{"compound": "Pb(111) on a Bi2O3(010) (bismite structure) substrate", "method": "ML-r2SCAN+rVV10 with HSE06 band edges", "electron injection barrier [eV]": 1.1}
{"compound": "SrBi2O4", "space_group": "R-3m", "method": "ML-r²SCAN", "effective mass of holes [mₑ]": 2.5}
{"compound": "ZrCo3", "space_group": "Pm-3m, cubic", "method": "ML-r²SCAN", "intrinsic resistivity at 300 K [uOhm cm]": 21}
{"compound": "Ba4MnNb2FeO12", "space_group": "P21/m, monoclinic", "method": "ML-r2SCAN+U and HSE06", "static ε_r": 45}
{"compound": "NdIn7Sb9Au7", "space_group": "Cm, monoclinic", "method": "ML-HSE06", "remark": "4f levels left out", "estimated bandgap [eV]": 0.0}
{"compound": "Gd2TeS6", "space_group": "C2/m, monoclinic", "method": "ML-r2SCAN+rVV10", "electron effective mass m* [mₑ]": 0.5}
{"compound": "KCuO", "space_group": "I4/mmm, tetragonal", "system": "(001) facet", "method": "ML-r2SCAN+rVV10", "specific surface energy [J/m²]": 0.4}
{"compound": "NaSnH3", "space_group": "P-1, triclinic", "method": "ML-r²SCAN", "formation energy from the elements [eV per atom]": -0.1}
{"compound": "Bi2Se3", "space_group": "Pnma", "system": "Zr on Bi's site, in the growth that favours it most", "method": "ML-r2SCAN+rVV10 with HSE06 band edges", "remark": "further charges may be stable", "E_form (E_F at midgap) [eV]": 0.4}
{"compound": "Pt2GaSi", "space_group": "P21/m, monoclinic", "system": "(310) facet", "method": "ML-RPBE", "H adsorption energy (RPBE) [eV]": -0.4}
{"compound": "Ba4SrPdSi8Ir4O28", "space_group": "Fmm2, orthorhombic", "method": "ML-r²SCAN", "estimated bandgap [eV]": 1.1}
{"compound": "MoSe2 (molybdenum diselenide)", "space_group": "R3m, rhombohedral", "system": "Ag_i center", "method": "an ML model of the study of a defect (r2SCAN+rVV10, against HSE06's band edges)", "remark": "further charges may be stable", "defect formation energy E_f (E_F at midgap, most favorable chemical potentials) [eV]": 1.9}